Estimated by a model fitted to DFT

Pm-3m SrHg(111) on R-3m B6O(0001) by estimated r2SCAN+rVV10 (remark: this method failed a lab check: work of separation) → interfacial work of separation 3 J/m^2
MgCu2 (111) on an YH2 (111) substrate by estimated r2SCAN+rVV10 → interfacial work of separation 2 J/m^2
Na (110) on top of SrO (001) (rock salt type) by estimated r2SCAN+rVV10 (remark: this method failed a lab check: a work of adhesion's change between two substrates) → interfacial work of separation 0.4 J/m^2
PdHg (110) on a BaZnO2 (10-10) substrate by estimated r2SCAN+rVV10 (remark: this method failed a lab check: work of separation) → interfacial work of separation 0.9 J/m^2
ZrS2 (0001) on a BaBr2 (001) substrate by estimated r2SCAN+rVV10 → interfacial work of separation 0.3 J/m^2
Fe3Al (110) on an AgInS2 (110) substrate by estimated r2SCAN+rVV10 (remark: this method failed a lab check: work of separation) → interfacial work of separation 2.3 J/m^2
Zr2Ni (101) on a KCuO2 (110) substrate by estimated r2SCAN+rVV10 (remark: this method failed a lab check: work of separation) → interfacial work of separation 4.9 J/m^2
SrMg2N2 (0001) on a hexagonal MoTe2 (0001) substrate by estimated r2SCAN+rVV10 → interfacial work of separation 0.6 J/m^2
Ag3Sn (100) on a RuAl (100) substrate by estimated r2SCAN+rVV10 → interfacial work of separation 3.5 J/m^2
Re (0001) on top of Hf-terminated SrHfO3 (101) (orthorhombic perovskite type) by estimated r2SCAN+rVV10 (remark: this method failed a lab check: a work of adhesion's change between two substrates) → interfacial work of separation 1.5 J/m^2
GaAs (100) on a BAs (110) substrate by estimated r2SCAN+rVV10 → interfacial work of separation 1.5 J/m^2
ScRh3 (100) on an Os (10-10) substrate by estimated r2SCAN+rVV10 → interfacial work of separation 5.6 J/m^2
Os(0001) on Li2O(110) (antifluorite structure) by estimated r2SCAN+rVV10 (remark: this method failed a lab check: a work of adhesion's change between two substrates) → interfacial work of separation 1.4 J/m^2
Ta (100) on a BAs (100) substrate by estimated r2SCAN+rVV10 (remark: this method failed a lab check: work of separation) → interfacial work of separation 4.5 J/m^2
Au (110) on a HgIn (01-12) substrate by estimated r2SCAN+rVV10 → interfacial work of separation 2 J/m^2
InF3 (0001) on an YAlO3 (110) substrate by estimated r2SCAN+rVV10 → interfacial work of separation 1.4 J/m^2
VTc (110) on a Cr3C2 (101) substrate by estimated r2SCAN+rVV10 → interfacial work of separation 5 J/m^2
Ta (110) on a KYS2 (10-14) substrate by estimated r2SCAN+rVV10 (remark: this method failed a lab check: work of separation) → interfacial work of separation 1.3 J/m^2
SnF4 (001) on a Pb2OClF (010) substrate by estimated r2SCAN+rVV10 → interfacial work of separation 0.2 J/m^2
Cmc21 Ca3Ti2O7(100) on I41/a SrZnF4(001) by estimated r2SCAN+rVV10 → interfacial work of separation 1.4 J/m^2
GeSe (100) on a RbLaSe2 (10-14) substrate by estimated r2SCAN+rVV10 → interfacial work of separation 0.5 J/m^2
Au(111) on WSi2(101) (molybdenum disilicide structure) by estimated r2SCAN+rVV10 (remark: this method has passed no lab check, and failed one on pairs that react) → interfacial work of separation 2.4 J/m^2
Rh2P (100) on a PrOCl (001) substrate by estimated r2SCAN+rVV10 (remark: this method failed a lab check: work of separation) → interfacial work of separation 1 J/m^2
I4/mmm Pt2Si(100) on Pnnm PtGe2(101) by estimated r2SCAN+rVV10 → interfacial work of separation 2.4 J/m^2
Nb2C (100) on a Mo5Si3 (100) substrate by estimated r2SCAN+rVV10 → interfacial work of separation 4.3 J/m^2
NbAs (001) on a Na2O (111) substrate by estimated r2SCAN+rVV10 (remark: this method failed a lab check: work of separation) → interfacial work of separation 1.6 J/m^2
R-3m Sr3P2O8(01-12) on Pnma ScAlO3(001) by estimated r2SCAN+rVV10 → interfacial work of separation 1.7 J/m^2
Co2B (101) on a ZnSb (100) substrate by estimated r2SCAN+rVV10 (remark: this method failed a lab check: work of separation) → interfacial work of separation 2.3 J/m^2
Pnnm Ti2Se(110) on P63/mmc Ru(10-10) by estimated r2SCAN+rVV10 → interfacial work of separation 4.7 J/m^2
Y2BiO2 (001) on a Cr (100) substrate by estimated r2SCAN+rVV10 → interfacial work of separation 2.1 J/m^2
Fm-3m PaAs(100) on P63/mmc Ti2AlN(0001) by estimated r2SCAN+rVV10 → interfacial work of separation 3.2 J/m^2
R-3m Bi(0001) on P-6m2 WC(10-11) by estimated r2SCAN+rVV10 → interfacial work of separation 1.6 J/m^2